Estimated by a model fitted to DFT

Sb(0001)/PtSi(210) was studied in ML-estimated r²SCAN+rVV10 (remark: this method has passed no lab check, and failed one on pairs that react), where its work of separation equals 0.8 J/m².

cubic LuMg(111) on face-centered cubic Ni(110) was studied in ML-estimated r²SCAN+rVV10, where its work of separation equals 4 J/m².

Within ML-estimated r²SCAN+rVV10, hexagonal TaSi₂(101̄0) on rhombohedral NaInS₂(101̄4) (remark: this method failed a lab check: work of separation) is found to have a work of separation of 1.4 J/m².

orthorhombic Ti₉Se₂(010) on cubic ZrN(100) was studied in ML-estimated r²SCAN+rVV10, where its work of separation equals 2 J/m².

Within ML-estimated r²SCAN+rVV10, cubic CuI(110) on orthorhombic LaOS(110) is found to have a work of separation of 0.6 J/m².

trigonal Ta₂C(101̄0) on hexagonal TiB₂(0001) was studied in ML-estimated r²SCAN+rVV10, where its work of separation equals 6.3 J/m².

I41/amd Mo2N(001) on I4/mcm Mo2B(211) was studied in ML-estimated r²SCAN+rVV10, where its work of separation equals 4.1 J/m².

Within ML-estimated r²SCAN+rVV10, cubic LaSn₃(110) on rhombohedral Ga₃PO₇(112̄0) (remark: this method failed a lab check: work of separation) is found to have a work of separation of 2.3 J/m².

Within ML-estimated r²SCAN+rVV10, Ca(111)/Ni₂B(101) (remark: this method has passed no lab check, and failed one on pairs that react) is found to have a work of separation of 2.9 J/m².

Pm-3m SrHg(100) on P-31m BaSb2O6(10-12) was studied in ML-estimated r²SCAN+rVV10 (remark: this method failed a lab check: work of separation), where its work of separation equals 2.7 J/m².

Within ML-estimated r²SCAN+rVV10, tetragonal AlInAs₂(100) [zincblende (110)] on cubic OsSi(110) is found to have a work of separation of 2.2 J/m².

cubic ThN(100) on cubic CsF(100) was studied in ML-estimated r²SCAN+rVV10 (remark: this method failed a lab check: work of separation), where its work of separation equals 0.7 J/m².

Within ML-estimated r²SCAN+rVV10, orthorhombic CaSO₄(001) on trigonal La₂O₃(0001) is found to have a work of separation of 0.7 J/m².

Within ML-estimated r²SCAN+rVV10, hexagonal Ta₃AlC₂(0001) on cubic InSb(111)A (remark: this method failed a lab check: work of separation) is found to have a work of separation of 2.9 J/m².

Within ML-estimated r²SCAN+rVV10, D022 NbGa₃(101) on cubic C(110) (remark: this method failed a lab check: work of separation) is found to have a work of separation of 4.1 J/m².

cubic RuAl(110) on cubic FeSi(110) was studied in ML-estimated r²SCAN+rVV10 (remark: this method failed a lab check: work of separation), where its work of separation equals 4.7 J/m².

Within ML-estimated r²SCAN+rVV10, α-W(110) on α-Al(100) is found to have a work of separation of 4.4 J/m².

C49 ZrSi₂(001) on orthorhombic P₂O₅(100) was studied in ML-estimated r²SCAN+rVV10 (remark: this method failed a lab check: work of separation), where its work of separation equals 0.4 J/m².

Within ML-estimated r²SCAN+rVV10, tetragonal CdAs₂(100) on hexagonal Sc₂O₂S(0001) is found to have a work of separation of 0.5 J/m².

Within ML-estimated r²SCAN+rVV10, hcp Lu(0001) on fluorite-type PrH₂(111) is found to have a work of separation of 1.8 J/m².

hexagonal NbAu₂(112̄0) on cubic HfW₂(100) was studied in ML-estimated r²SCAN+rVV10, where its work of separation equals 4.9 J/m².

Mg(0001)/NbSi₂(112̄1) was studied in ML-estimated r²SCAN+rVV10 (remark: this method has passed no lab check, and failed one on pairs that react), where its work of separation equals 2 J/m².

Within ML-estimated r²SCAN+rVV10, orthorhombic PtSi(011) on tetragonal Mo₅Si₃(101) is found to have a work of separation of 3.5 J/m².

Fm-3m HfB12(110) on R-3m RbYS2(10-14) was studied in ML-estimated r²SCAN+rVV10 (remark: this method failed a lab check: work of separation), where its work of separation equals 1.2 J/m².